Calculated results with some random noise added

monoclinic HfO₂ in P2₁/c, defect pair of Mg substituting for Hf and Cu at an interstitial site (Mg_Hf–Cuᵢ) by approximate HSE06 -> transition level above valence band (+1/0) 1.12 eV